Surrogate-model predictions

Crystal, Method, Remark, Interface separation energy [J/m^2]
F-43m LiAlGe(110) on F-43m ZrCoBi(110), ML-estimated r²SCAN+rVV10, -, 2.34
NdPt2 (110)/Ag (111), ML-estimated r²SCAN+rVV10, -, 2.24
bcc W (110)/Sc2Si2O7 (110), ML-estimated r²SCAN+rVV10, this method failed a lab check: work of separation, 1.39
P-6m2 WC(10-10) on Fddd TiSi2(111), ML-estimated r²SCAN+rVV10, -, 2.99